Rb3BO3 in P63/m
functional: ML-DFT (r2SCAN)
estimated electronic band gap: 2.76 eV

TeSe2 in R-3m, substitutional titanium impurity at the tellurium site, at the allowed chemical potentials that minimize its formation energy
functional: ML-r²SCAN+rVV10 with HSE06 band edges
remark: further charges may be stable
energy of defect formation with the Fermi level at the gap centre: 0.09 eV

platinum chromium selenide PtCrSe4 in C2/m
functional: ML-r²SCAN+rVV10
shear modulus: 20.1 GPa

magnesium nickel cadmium oxide MgNi2CdO4 in I-42m, (102) surface plane, from the bulk band edges
functional: ML-r²SCAN+rVV10
E_vac − E_VBM: 5.19 eV

V10Sc5Mg3Ca2N25 in P21
functional: ML-DFT (r2SCAN)
E_f: -1.30 eV/atom

Pt3NiAl2C in Fd-3m
functional: ML-DFT (r2SCAN)
ρ(300 K): 52 uOhm cm

Si0.6Sc0.4O1.8–1L-MoS2 interface
functional: ML-r²SCAN with hybrid band edges
remark: a learned potential made the glass; this method failed a lab check
electron injection barrier: 2.70 eV

zinc orthogermanate in R-3
functional: ML-DFT (r2SCAN)
static k value: 7.7